Learned estimates of DFT results for known or invented materials

[ML-HSE06] ZnHgP₂O₇ [C2, #5], (100) facet, from the bulk band edges: E_vac − E_VBM = 8.59 eV
[ML-r²SCAN] CsAlH4 [Pnma] (remark: without LO-TO splitting): highest-frequency Γ mode without LO–TO splitting = 1887 cm^-1
[ML-r2SCAN+rVV10] RuAl(110) on an anti-rutile-type Ti₂N(110) substrate (remark: this method failed a lab check): work of separation W_sep = 3.69 J/m^2
[ML-r2SCAN+U, with HSE06's ε∞] MnCoSi2Sn2O10 [Cmcm]: εs = 9.8
[ML-r2SCAN+rVV10] Zn(0001) on a Si-terminated A15-type Mo₃Si(110) substrate (remark: this method failed a lab check): work of separation W_sep = 2.06 J/m^2
[ML-r²SCAN] W₃Zr/a-HfO₂ interface (remark: a learned potential made the glass; this method failed a lab check): EWF = 3.65 eV
[ML-r2SCAN+rVV10] GaHg₂Te₃Br [P2₁, #4]: formation energy = -0.36 eV atom⁻¹
[ML-HSEsol] BeZn₇Sr₁₆P₁₆ [P1, #1]: estimated band-gap energy = 1.43 eV